# Neural-network predictions for real and hypothetical materials (not calculations)

AlLaO6W (P-31c, #163) was studied in ML-r2SCAN, where its volume equals 12.8 Å³/atom.
Ca3IrMgMo2Pt2 (Amm2, #38) was studied in ML-r2SCAN, where its volume equals 20.4 Å³/atom.